These calculated values have been blurred a little, so none is exact

Formula & Symmetry & Case & Method & Result \\
\hline
θ-aluminium oxide & C2/m, no. 12 & diffusion of the $\mathrm{Mg_{Al}}$-$\mathrm{Va_{Al}}$ complex, -4 charge state & approximate HSE06 & migration energy barrier along the [0 1 0] direction 2.66 eV \\
garnet Y$_{3}$Al$_{5}$O$_{12}$ & Ia$\bar{3}$d, no. 230 & $\mathrm{Ni_{i}}$ diffusion, +2 charge state, unpaired electrons: 2 & approximate HSE06 & E$_{m}$ (3D) 0.71 eV \\
ordered zincblende Si$_{0.5}$Ge$_{0.5}$ & F$\bar{4}$3m, no. 216 & $\mathrm{Ga_{i}}$ diffusion, +1 charge state & approximate HSE06 & E$_{m}$ (3D) 1.38 eV \\
diamond-cubic elemental silicon & Fd$\bar{3}$m, no. 227 & $\mathrm{Zn_{i}}$ diffusion, neutral & approximate r2SCAN & E$_{m}$ (3D) 1.39 eV \\